A fitted model's guesses:

## Ta5Si3(110)/CuGaSe2(110) junction
ML-r2SCAN+rVV10 results
remark: this method failed a lab check
work of separation W_sep: 2.56 J/m^2

## P63mc BeO(11-20) on Cmcm InVO4(001), fit 2
ML-r2SCAN+rVV10 results
remark: this method failed a lab check
work of separation W_sep: 1.16 J/m^2